Source of all values: a machine-learned model estimating the named method's output, not calculations or measurements. Some random noise has been added.

The interstitial binding energy (relative to the existing neutral cluster and a distant neutral interstitial, positive if bound) that surrogate HSE06 assigns to the W_i defect trapped by a vacancy decorated with three Be on adjacent substitutional sites in silicon is 1.91 eV.
The predicted binding energy (drop in energy from two distant neutral defects to one neutral pair) for one Ru atom in an interstitial position directly beside a single Ag interstitial in Si (Fd-3m), using surrogate HSE06, is 0.3 eV.
In the surrogate HSE06 description of a complex of the Re_Si substitutional defect and a vacancy on the Ge sublattice at nearest-neighbour separation in SiGe (F-43m), the complex binding energy (sum of the two neutral formation energies minus that of the neutral pair) is 2.2 eV.
Q: What is the surrogate HSE06 interstitial binding energy (relative to the existing neutral cluster and a distant neutral interstitial, positive if bound) for the Bi4V cluster in Ge (Fd-3m) with interstitial Al attached? A: about 1.2 eV.
If you need the trapping energy (energy released when the neutral cluster binds one more neutral interstitial) for the vacancy-centred In2V cluster in silicon with a single Ti interstitial attached, surrogate HSE06 gives about 1.90 eV.
With exchange and correlation described by surrogate HSE06, the neutral-state binding energy for the Sc-on-Si substitution and one Au atom in an interstitial position in adjacent positions in the Si lattice is 2.90 eV.
